Approximate values from a learned model for possibly hypothetical materials (not calculations):

When Mg$_5$ZrSc$_4$Zn$_5$Fe (space group P4mm, #99) is calculated with ML-DFT-r2SCAN, the interband ε2 (1.25 eV) is 29.5.

When orthorhombic barium metasilicate (001) deposited on hexagonal barium aluminate (0001) is calculated with ML-r2SCAN+rVV10, the interface dipole is -1.08 eV.

We ran ML-DFT-r2SCAN on Zr$_3$AuC (space group Cmcm, #63) and found that its vibrational free energy (600 K) is -133 meV/atom.

When Hf$_2$ZrZn$_3$ (space group P4/mmm, #123) is calculated with ML-DFT-r2SCAN, the reflectance (633 nm) is 56.2 %.